Rough figures, taken from calculations and perturbed at random.

Estimated metastable (-/0) CTL below the CBM for a vacant arsenic site next to an oxygen atom occupying an arsenic lattice site (Va_As–O_As) in gallium(III) arsenide (GaAs) (remark: the host may rearrange around O_As–v_As(0); O_As–v_As can rearrange into a lower defect) (approximate DFT-HSE06): 0.00 eV.
The table lists the approximate DFT-HSE06 metastable (3-/2-) CTL below the CBM for Mg on Hf's site next to Ta on Hf's site in HfO2 (Pca21) as 0.81 eV.
The short answer is that the approximate DFT-HSE06 metastable (-/0) CTL below the CBM for Ga on Al's site next to interstitial H in wurtzite AlN (P63mc) is about 4.1 eV.
In the case of the copper interstitial next to a lanthanum atom occupying a hafnium lattice site (Cu_i–La_Hf) in monoclinic hafnia, the metastable (2-/-) CTL below the CBM from approximate DFT-HSE06 is about 1.21 eV.
According to approximate DFT-HSE06, the metastable (3-/2-) CTL below the CBM for a lanthanum atom occupying a zirconium lattice site next to a gallium atom occupying a hafnium lattice site (La_Zr–Ga_Hf) in monoclinic HZO (HfZrO4) (Pc, monoclinic, ordered arrangement of the alloy atoms) equals about -0.14 eV.
The predicted metastable donor ionization energy (0/+) for a carbon atom occupying an oxygen lattice site (C_O) in orthorhombic hafnia (HfO2) (Pca2_1, orthorhombic), using approximate DFT-HSE06, is about 2.57 eV.
This section concerns a sulfur atom occupying an oxygen lattice site next to a lithium atom occupying a gallium lattice site (S_O–Li_Ga) in beta-gallium(III) oxide, whose metastable (2-/-) CTL below the CBM in approximate DFT-HSE06 is 1.19 eV.
This section concerns an oxygen self-interstitial next to a silicon atom occupying a hafnium lattice site (O_i–Si_Hf) in monoclinic HZO (HfZrO4) (Pc, monoclinic, ordered arrangement of the alloy atoms), whose metastable (-/0) CTL below the CBM in approximate DFT-HSE06 is 2.76 eV.
The approximate DFT-HSE06 value of the metastable (3-/2-) CTL below the CBM for a silicon atom occupying a hafnium lattice site next to a lanthanum atom occupying a hafnium lattice site (Si_Hf–La_Hf) in monoclinic HZO (HfZrO4) (Pc, monoclinic, ordered arrangement of the alloy atoms) (remark: some electrons of La_Hf–Si_Hf(-3) may be the host's own) is 0.61 eV.
For a system consisting of a titanium atom occupying a zirconium lattice site next to a magnesium atom occupying a zirconium lattice site (Ti_Zr–Mg_Zr) in monoclinic zirconium dioxide (P2_1/c, monoclinic), the approximate DFT-HSE06 metastable (-/0) CTL below the CBM is 3.4 eV.
System: F on O's site next to N on O's site in α-Al2O3 (R-3c); functional: approximate DFT-HSE06; metastable (2-/-) CTL below the CBM: about 1.14 eV.
Evaluating the metastable (3-/2-) CTL below the CBM for a vacant indium site next to a gallium atom occupying an indium lattice site (Va_In–Ga_In) in cubic indium(III) oxide with approximate DFT-HSE06 gives 0.5 eV.
Note that the approximate DFT-HSE06 metastable (-/0) CTL below the CBM for a vacant zinc site (Va_Zn) in monoclinic IGZO (InGaZnO4) (P2/m, monoclinic, ordered arrangement of the alloy atoms) is about 1.73 eV.
